Surrogate-model predictions

Calculations on cubic MgSe2(110)/monoclinic InTaO4(110) with ML-predicted r²SCAN+rVV10 yield an interfacial work of separation of 1.08 J m⁻².